Estimates, from a fitted model

For each compound: ML-estimated index n; ML-estimated atomic volume Ω [Å³]; ML-estimated forbidden gap [eV]
Cs$_{2}$Ca$_{0.5}$Sr$_{1.5}$S$_{3}$O$_{12}$ | 1.55 16.70 7.4
PH4Br | 1.78 13.94 5.3
CoS$_{2}$H$_{4}$F$_{2}$ | 1.74 12.27 3.4
Mg0.71Cr2.29O4 | 2.17 10.10 2.9
Co0.8Mn0.2Fe2O4 | 2.44 10.54 1.6
Ga$_{3}$PW$_{3}$S$_{9}$ | 2.91 19.78 1.5
BrF6Ta | 1.56 17.53 3.5
La$_{0.028}$Sc$_{0.012}$Mn$_{0.98}$Fe$_{0.01}$Sn$_{0.97}$B$_{2}$O$_{6}$ | 1.83 10.16 3.4
Sr2MnO0.78Cl3.22 | 1.81 22.9 3.2
Ca3GaS4Cl | 2.09 23.0 3.7
Ag$_{3}$IO$_{5}$ | 2.25 14.21 1.7
KNa$_{2}$H$_{3}$S$_{3}$O$_{12}$ | 1.47 12.47 7.6
CaLi$_{2}$Te$_{2}$O$_{8}$ | 1.85 11.35 4.1
Ta$_{6}$CrCu$_{3}$F$_{39}$ | 1.48 13.94 3.5
CaAs$_{3}$H$_{10}$N$_{3}$O$_{15}$ | 1.58 10.83 4.6
LiBrO$_{3}$ | 1.71 13.27 5.7
HfSnTe4 | 3.83 30.8 0.40
RbSbF4 [Pbam] | 1.51 18.39 5.4
RbAlMoH$_{2}$O$_{5}$ | 1.73 12.72 3.0
Zn$_{0.986}$Te$_{0.755}$Sb$_{0.2383}$Gd$_{0.0207}$ | 3.12 28.0 1.5
GaS$_{2}$Cl$_{4}$N | 1.80 27.1 3.4
V$_{3}$Fe$_{5}$O$_{15}$ | 2.38 11.61 1.5
Na$_{5}$InSe$_{4}$ | 2.10 26.2 2.6
KSbO2Nd2 | 2.95 22.9 1.2
MgSnGe$_{3}$O$_{9}$ | 1.74 12.69 5.0
Ni$_{3}$Rh$_{2}$O$_{6}$ | 2.60 10.15 1.9
Na$_{6}$Ti$_{1.6}$Zr$_{0.4}$O$_{7}$ | 1.75 13.57 4.1
NdMnTeO8 | 2.09 13.70 1.9
SrYb2Se4 | 2.54 26.5 1.8
K$_{3}$AgS$_{2}$O$_{8}$ | 1.55 14.88 4.8
RbNa2PO3 | 1.56 15.50 6.0
Rb$_{3}$I$_{4}$Cl | 1.83 45.0 3.0